# Learned estimates of DFT results (not first-principles results)

Task: estimate the ML-r2SCAN+rVV10 result for amorphous Si75Ni20Zr5 oxide (remark: a learned potential made the glass).
Answer: formation energy per atom -2.8 eV per atom

Task: estimate the ML-r2SCAN meta-GGA result for the In4CON2 (100) surface (I4/mmm).
Answer: E_vac − EF 4.2 eV

Q: What does ML-r2SCAN+rVV10 give for a-Si-B-Y-Al-O (cation ratio Si:B:Y:Al = 73:13:8:6) (remark: a learned potential made the glass)?
A: The density (d) is 2.4 g/cc.

Q: What does ML-r2SCAN with HSE06 band edges give for the Si vacancy (VSi) in Cd3Li2SiTe3S3 (P1) (remark: further charges may be stable)?
A: The (0/-) defect level above the top of the valence band is 1.5 eV.

Task: estimate the ML-r2SCAN+U result for SrZn3O6 (Cc).
Answer: effective mass of a hole (m*h) 5 m₀

Q: What does ML-r2SCAN+rVV10 give for UCa2LiNaS6 (P2_1/m)?
A: The effective mass of a hole (m*h) is 2.2 m₀.

Task: estimate the ML-r2SCAN meta-GGA result for rubidium dititanate (C2/m).
Answer: me* 4 m₀

Task: estimate the ML-r2SCAN with HSE06 band edges result for Hf3Si2 on ZnO(000-1) (remark: this method failed a lab check).
Answer: Schottky barrier to the conduction band 0.1 eV

Q: What does ML-HSE06 hybrid DFT give for Ca2Lu6C (Fm-3m)?
A: The predicted Eg is 0.0 eV.

Task: estimate the ML-HSE06 with spin–orbit coupling result for In0.3125Ga0.6875As0.9375P0.0625/Al0.3125Ga0.6875As0.3125P0.6875 on InP(110) (remark: this method failed a lab check).
Answer: hole barrier from In0.3125Ga0.6875As0.9375P0.0625 into Al0.3125Ga0.6875As0.3125P0.6875 0.2 eV

Q: What does ML-r2SCAN+U, with HSE06's ε∞ give for VBiSe3 (Pnma)?
A: The εs is 35.

Q: What does ML-r2SCAN+rVV10 give for the Al3CuO2N2 (01-12) surface (P-3m1)?
A: The surface energy γ is 1.8 J m-2.

Task: estimate the ML-r2SCAN+U result for WCoY2O6 (P2_1/c).
Answer: me* 5 m₀

Task: estimate the ML-r2SCAN meta-GGA result for Pt3Co on an amorphous zirconia substrate, with 2 O/nm² at the interface (remark: a learned potential made the glass; this method failed a lab check).
Answer: metal gate effective work function 5.3 eV

Task: estimate the ML-r2SCAN+rVV10 result for MoNa5SbS8 (P-4).
Answer: G 9 GPa

Task: estimate the ML-r2SCAN with HSE06's shift result for a-(Si0.6Ge0.29Zr0.11)O2 (remark: a learned potential made the glass; this method failed a lab check).
Answer: predicted optical band gap Eg from the Tauc plot 6.0 eV